Estimates, from a fitted model

For each compound: ML-estimated band gap [eV]; ML-estimated volume per atom [Å³]; ML-estimated Young's modulus [GPa]
LiAlBr4 (P21/c): 6.0 30 15
Mg₂P₀.₉₄V₀.₀₆N₃: 4.2 11.0 220
CdS₄Sm₂ (I4̄3d, cubic): 2.4 25 63
Cl₃La₅P₂S₉: 3.1 25 58
Dy6Cd(SiSe7)2: 2.0 24 74
Ta12O29: 4.2 12.0 210
MgSb₂Se₄: 1.0 27 37
Ba₂Cr₀.₁InSb₀.₉Se₅: 1.8 30 50
Eu₁₂O₂₀Si: 3.6 14.5 140
Ca1.2Mg0.8Nb2O7 (Fd-3m): 3.6 12.1 200
Ru₀.₉₄Pt₀.₀₆Se₁.₉₅: 0.8 17.5 220
Li₀.₉₇Na₀.₀₃Ba₂AlS₄: 3.9 25 62
InAgSnS4: 1.6 22 59
AgBiTeO: 0.54 21 54
AlAuCl₄: 3.7 27 13
AgCd₂InS₄: 1.9 25 45
K₃NaS₁.₉₂Se₀.₀₈O₈: 7.0 14.6 45
BaS₄Sc₂: 2.4 23 90
Al₀.₄₅Cd₀.₅₅Sb₀.₈₇Te₀.₁₃: 1.1 30 57
Ga₁.₆₅Cu₀.₄S₂.₆: 2.5 20 76
Hg₆Rb₂S₇ (P4₂nm, tetragonal): 1.6 26 36
As₂Se₂.₄Te₀.₆: 1.1 25 42
Ag₂RbSe₆: 1.7 28 27
Cd₂Cl₇Tb₃Te₃: 2.6 29 36